hafnium tungsten nitride HfW₂N (P4/nmm) / ML-r2SCAN / plasma frequency 4.42 eV